Neural-network predictions for materials that may not exist (not simulated directly):

ML-r2SCAN with HSE06 band edges predicts that VPt deposited on Ge(001) (remark: this method failed a lab check) has an electron barrier of 0.6 eV.
ML-r2SCAN with HSE06 band edges predicts that In deposited on diamond(111) (remark: this method failed a lab check) has an electron barrier of 4.1 eV.
ML-r2SCAN with HSE06 band edges gives ReB2 deposited on GaSb(001) (remark: this method failed a lab check) an electron barrier of 0.4 eV.
ML-r2SCAN with HSE06 band edges gives PdZn on Ge(111) (remark: this method failed a lab check) an electron barrier of 0.6 eV.
ML-r2SCAN with HSE06 band edges gives LaPd5 deposited on ZnO(0001) (remark: this method failed a lab check) an electron barrier of -0.6 eV.
ML-r2SCAN with HSE06 band edges predicts that WRh3 deposited on CdTe(001) (remark: this method failed a lab check) has an electron barrier of 0.6 eV.
ML-r2SCAN with HSE06 band edges predicts that Be2Fe deposited on β-Ga2O3(100) (remark: this method failed a lab check) has an electron barrier of -0.1 eV.
ML-r2SCAN with HSE06 band edges gives GdB6 deposited on β-Ga2O3(010) (remark: this method failed a lab check; 4f levels left out) an electron barrier of 0.1 eV.
ML-r2SCAN with HSE06 band edges predicts that Pt3In deposited on Ga2AsP(110) (remark: this method failed a lab check) has an electron barrier of 1.1 eV.
ML-r2SCAN with HSE06 band edges predicts that CaSi on O-terminated diamond(001) (remark: this method failed a lab check) has an electron barrier of 3.3 eV.
ML-r2SCAN with HSE06 band edges predicts that TiPdGe deposited on GaN(10-10) (remark: this method failed a lab check) has an electron barrier of 0.7 eV.
ML-r2SCAN with HSE06 band edges predicts that LaGa2 on c-BN(110) (remark: this method failed a lab check) has an electron barrier of 2.3 eV.
ML-r2SCAN with HSE06 band edges gives Au3In on Ga2AsSb(001) (remark: this method failed a lab check) an electron barrier of 0.2 eV.
ML-r2SCAN with HSE06 band edges gives Sc5Si3 deposited on Si(001), with segregated N (remark: this method failed a lab check) an electron barrier of 0.2 eV.
ML-r2SCAN with HSE06 band edges gives V3Si deposited on β-Ga2O3(010) (remark: this method failed a lab check) an electron barrier of 0.3 eV.
ML-r2SCAN with HSE06 band edges predicts that NbGe2 deposited on H-terminated diamond(111) (remark: this method failed a lab check) has an electron barrier of 4.8 eV.
ML-r2SCAN with HSE06 band edges predicts that ZrW2 deposited on 6H-SiC(000-1) (remark: this method failed a lab check) has an electron barrier of 1.4 eV.
ML-r2SCAN with HSE06 band edges gives ZrVSi deposited on H-terminated diamond(110) (remark: this method failed a lab check) an electron barrier of 4.8 eV.
ML-r2SCAN with HSE06 band edges gives W5Si3 deposited on Si(110) (remark: this method failed a lab check) an electron barrier of 0.5 eV.
ML-r2SCAN with HSE06 band edges gives ReB2 deposited on BAs(001) (remark: this method failed a lab check) an electron barrier of 1.2 eV.
ML-r2SCAN with HSE06 band edges predicts that Ta3Sn deposited on GaP(110) (remark: this method failed a lab check) has an electron barrier of 1.2 eV.
ML-r2SCAN with HSE06 band edges predicts that Cr2B deposited on InAlAs2(110) (remark: this method failed a lab check) has an electron barrier of 0.4 eV.
ML-r2SCAN with HSE06 band edges predicts that CrB on CdSe(0001) (remark: this method failed a lab check) has an electron barrier of -0.4 eV.
ML-r2SCAN with HSE06 band edges gives Sc5Si3 deposited on GaN(10-10) (remark: this method failed a lab check) an electron barrier of 0.7 eV.